# Learned estimates of DFT results for materials that may not exist (not simulated directly)

ML-r2SCAN run on HfZrGe2O8 (space group I-4m2), at 300 K finished: median speed of heat-carrying phonons = 3.47 km/s
ML-r2SCAN run on NaNi3Cl7 (space group C2/c, monoclinic), at 300 K finished: median speed of heat-carrying phonons = 2.19 km/s
ML-r2SCAN run on Ca2SnS3F2 (space group Pnma, orthorhombic), at 300 K finished: median speed of heat-carrying phonons = 2.34 km/s
ML-r2SCAN+rVV10 run on NaAgGa2Te4 (space group I-4, tetragonal), at 300 K finished: median speed of heat-carrying phonons = 1.28 km/s